# Values estimated by a neural network for materials that may not exist (not first-principles results)

crystal & method & remark & refractive index at a wavelength of 633 nm \\
\hline
amorphous SiKMgBON (26.4 at.% Si, 7.3 at.% K, 6.4 at.% Mg, 5.5 at.% B, 21.2 at.% O and 33.2 at.% N) & ML-r²SCAN with HSE06's shift & a learned potential made the glass; this method failed a lab check & 1.769 \\
amorphous AlBaBON (34.1 at.% Al, 11.8 at.% Ba, 1.4 at.% B, 27.9 at.% O and 24.8 at.% N) & ML-r²SCAN with HSE06's shift & a learned potential made the glass; this method failed a lab check & 1.920 \\
amorphous tellurium germanium niobium aluminum oxide (Ge/(Te+Ge+Nb+Al) = 0.23, Nb/(Te+Ge+Nb+Al) = 0.12, Al/(Te+Ge+Nb+Al) = 0.07) & ML-r²SCAN with HSE06's shift & a learned potential made the glass; this method failed a lab check & 2.046 \\
amorphous lanthanum aluminum silicon hafnium oxide (Al/(La+Al+Si+Hf) = 0.33, Si/(La+Al+Si+Hf) = 0.25, Hf/(La+Al+Si+Hf) = 0.05) & ML-r²SCAN with HSE06's shift & a learned potential made the glass; this method failed a lab check & 1.805 \\
amorphous zirconium magnesium oxide (Mg/(Zr+Mg) = 0.41) & ML-r²SCAN with HSE06's shift & a learned potential made the glass; this method failed a lab check & 2.031 \\
amorphous SiSrON (29.6 at.% Si, 12.1 at.% Sr, 32 at.% O and 26.2 at.% N) & ML-r²SCAN with HSE06's shift & a learned potential made the glass; this method failed a lab check & 1.777 \\
amorphous aluminum niobium oxide (Nb/(Al+Nb) = 0.46) & ML-r²SCAN with HSE06's shift & a learned potential made the glass; this method failed a lab check & 1.958 \\
amorphous Al–B–N–H (49 at.% Al, 21 at.% B, 23 at.% N and 7 at.% H, density 2.494 g/cm³) & ML-r²SCAN with HSE06's shift & a learned potential made the glass; this method failed a lab check & 2.98 \\
amorphous lanthanum silicon zirconium oxide (Si/(La+Si+Zr) = 0.4, Zr/(La+Si+Zr) = 0.05) & ML-r²SCAN with HSE06's shift & a learned potential made the glass; this method failed a lab check & 1.872 \\
amorphous aluminum strontium oxide (Sr/(Al+Sr) = 0.16) & ML-r²SCAN with HSE06's shift & a learned potential made the glass; this method failed a lab check & 1.666 \\
amorphous titanium bismuth lanthanum oxide (Bi/(Ti+Bi+La) = 0.16, La/(Ti+Bi+La) = 0.13) & ML-r²SCAN with HSE06's shift & a learned potential made the glass; this method failed a lab check & 2.377 \\
amorphous Ge92Mg8 oxynitride with 16% N & ML-r²SCAN with HSE06's shift & a learned potential made the glass; this method failed a lab check & 1.786 \\